ML-r²SCAN gives AgAs2O6 in C2/m, No. 12 a strongest infrared line's intensity of 2138 km/mol.

ML-r²SCAN+rVV10 with HSE06 band edges predicts that V_Mg in ordered Hg0.25Mg0.75Te in P-4m2, No. 115 (under the most favorable growth conditions for the defect) (remark: further charges may be stable) has a formation energy with Fermi level at valence band top (charge -1) of 2.46 eV.

ML-r²SCAN+rVV10 predicts that BaGa3NbW11S12 in Pm, No. 6 has a magnetic moment of 0.000 μB/atom.

ML-r²SCAN gives neutral V_N in ordered In0.5Sc1.5N in P63/mmc, No. 194 a change of the net moment by a vacancy of 0.004 μB.